| Compound | Symmetry | System | Theory | Remark | Result |
|---|---|---|---|---|---|
| bilayer NbTcTe4 | - | - | ML-r²SCAN+rVV10 | this method failed a lab check | separation energy per unit area 0.348 J/m² |
| a-Zn–Mg–Y–O (19.7 at.% Zn, 15 at.% Mg, 12.2 at.% Y and 53.1 at.% O) | - | - | ML-r²SCAN+rVV10 | a learned potential made the glass | ΔE_form -2.61 eV per atom |
| AlFe₃Si₂ | P4/mmm | (103) surface plane | ML-DFT-r2SCAN | - | surface formation energy 2.41 J/m² |
| Ga₅Ir₄P | Pna2₁ | (110) surface plane | ML-DFT (LDA) | - | surface formation energy 1.68 J/m² |
| P-3m1 MgI2(0001) on Pn-3m SiC2N4(100) | - | - | ML-r²SCAN+rVV10 | this method failed a lab check | work of separation per unit area 0.16 J/m² |
| amorphous NiAl alloy (atomic ratio Ni:Al = 77:23) | - | - | ML-DFT-r2SCAN | a learned potential made the glass; the modulus is about 15% above a fully relaxed glass's | elastic modulus (E) 125 GPa |
| Sn4O(PO4)2 | P21/c | - | ML-DFT-HSE06 | - | high-frequency dielectric constant 3.59 |
| SnZnCu₂Se₃S | Cm | (110) surface plane | ML-r²SCAN+rVV10 | - | surface formation energy 0.61 J/m² |
| Pd₄FeRh₂Ge₃ | P4̄m2 | - | ML-DFT-r2SCAN | - | incompressibility 180 GPa |
| GaZn₃Cu₂ | C2/m | (001) surface plane | ML-DFT-r2SCAN | - | electron work function 4.36 eV |
| a-Ti–Y–Si–O (23.4 at.% Ti, 6.9 at.% Y, 4.1 at.% Si and 65.5 at.% O) | - | - | an ML model of a learned potential | - | dens. 4.32 g/cm³ |
| Sn₁₅Te₃Se₈S₄ | R3 | - | ML-r²SCAN+rVV10 | - | hole effective mass mp* 0.34 m_e |
| Sn(100)/ML BiOI | - | - | ML-r²SCAN+rVV10 | - | unrelaxed work of adhesion 0.30 J/m² |
| monolayer PdS2 on ZrTe2 | - | - | ML-r²SCAN+rVV10 with HSE06 band edges | this method failed a lab check | ΦBn 0.99 eV |
| PtGeO₄ | Cmmm | vacancy on the O sublattice (V_O) | ML-DD-RSH-CAM | further charges may be stable | (1+/0) defect level above the top of the valence band 1.22 eV |
| AuPd₃ | Pm3̄m | (210) surface plane | ML-DFT-r2SCAN | - | r2SCAN-calculated sulfur adsorption energy ΔE_S -1.78 eV |